Approximate values: calculated results with some random noise added.

Next is a N substitutional adjacent to a Ge substitutional (N_C–Ge_C) in cubic diamond (C), where approximate HSE06 puts the complex binding energy for neutral defects (isolated defects minus complex) at about 1.4 eV.
Approximate r²SCAN+rVV10 predicts the ideal work of separation for P4/mbm YB4(100) on P6/mmm YGa2(11-20) to be about 3.82 J m-2.
For reference, the approximate r²SCAN migration barrier along [0 1 0] for Cl hopping between interstitial positions in β-Ga₂O₃ (C2/m, q=-1) is about 0.5 eV.
With exchange and correlation described by approximate HSE06 with spin–orbit coupling, the valence band offset of Cd₀.₁₂₅Mg₀.₈₇₅S with respect to Zn₀.₈₇₅Cd₀.₁₂₅Se for the junction between Cd₀.₁₂₅Mg₀.₈₇₅S and Zn₀.₈₇₅Cd₀.₁₂₅Se on a (001) GaAs substrate is -1.42 eV.
This section concerns the 2D heterostructure HfSeS/MoSe₂ (remark: this method failed a lab check: barrier for holes), whose valence band offset of MoSe₂ with respect to HfSeS in approximate r²SCAN+rVV10 with HSE06 band edges is about 0.49 eV.
The approximate r²SCAN (Ansatz, on a learned potential's structure, mesh ang: 24, spin orbit: True) number for the segregation energy per defect of W Σ3(111) with S_W at the tight GB site (2× cell) is about -2.86 eV.
Approximate r²SCAN+rVV10 with HSE06 band edges | hexagonal YCuO₂(112̄0) on top of trigonal HfS₂(0001) | conduction band offset of YCuO₂ with respect to HfS₂ | about 2.94 eV
The approximate r²SCAN prediction for the grain boundary segregation energy for the lowest-energy site of platinum containing dissolved palladium at 650 kelvin is about 0.25 eV.
